Estimates for ideal, clean interfaces

formula	method	remark	ideal work of separation [J/m^2]
Fd-3m LuIr2(100) on P-3m1 Ta2C(0001)	estimated r²SCAN+rVV10	-	5.11
P63/mmc Zn(0001) on P2/c InTaO4(010)	estimated r²SCAN+rVV10	this method failed a lab check: work of separation	0.9